Rough figures, taken from calculations and perturbed at random.

At the approximate HSE06 level, the migration barrier (in all three dimensions) for Zr migration by the interstitial mechanism in Si (Fd-3m, diamond-cubic, charge 0, unpaired electrons: 2) (remark: At the lowest form or the saddle a carrier is only weakly bound, and spreads over much of the supercell) is about 2.56 eV.
Q: What is the approximate HSE06 metastable transition level below conduction band (0/-1) for the V(Al)–Mg(Al) center in theta-aluminum(III) oxide (C2/m) (remark: Mg_Al–v_Al can rearrange into a lower defect)? A: 6.17 eV.
The approximate HSE06 + spin-orbit coupling result for the electron barrier from the first layer into the second of an Al₀.₈₇₅Ga₀.₁₂₅As/Al₀.₁₂₅Ga₀.₈₇₅As₀.₉₃₇₅P₀.₀₆₂₅ heterostructure grown on GaAs(001) is 0.1 eV.
Using approximate r2SCAN+rVV10 with HSE06 band edges, we find that the conduction offset (film less substrate) for P-1 HfZrO4(001) [baddeleyite (001)] on Pbca HfO2(010) is about -0.09 eV.
Checked the approximate r2SCAN with HSE06 band edges hole barrier for the interface between TaNi₃ and GaN(0001) (remark: this method failed its lab check) and got 2.52 eV.
With approximate HSE06, the migration barrier (along [0 0 1]) for interstitial As (Asᵢ) diffusion in rutile titanium(IV) oxide (P4₂/mnm, +5 charge state) (remark: The test that the top is a first-order saddle didn't settle) is about 1.01 eV.
For a vacancy of Ga next to interstitial H in InGaZnO4 (P2/m, an ordered alloy) (remark: the host may rearrange around v_Ga–H_i(0)), we find the approximate HSE06 metastable transition level above valence band (0/-1) to be about 1.2 eV.
Within the approximate HSE06 approximation, the binding energy (positive if they attract) (Fermi level at the conduction band's bottom) for the Zn(Ga)–Cu(Ga) center in zinc-blende gallium monoarsenide (F4̄3m) takes the value about -0.2 eV.
Q: What is the approximate HSE06 binding energy (positive if they attract) (between neutral defects) for the V(Se)–N(Se) center in 2H-tungsten(IV) selenide? A: about 0.55 eV.
The value we adopt for the approximate HSE06 top of the highest hop in which the guest moves of diffusion of the C(O)-V(O) complex in zircon-type hafnium(IV) silicate (I4₁/amd, -2 charge state) (remark: At the highest saddle the closed shell isn't the lowest electronic state) is 3.66 eV.
The approximate r2SCAN (VASP, relaxed) functional places the segregation energy from the bulk for S in a void of the film (site 1, with 2 Ti, 3 Ge and 2 Si as neighbours) at a contact of amorphous Ti0.62(Si,Ge)0.38 on Si0.5Ge0.5, sample 3 at -1.25 eV.
With approximate r2SCAN, the binding energy (positive if they attract) (C_N(-1) + v_O(0) → C_N–v_O(-1)) for the V(O)–C(N) center in sinoite (disilicon dinitride oxide) is about 0.07 eV.
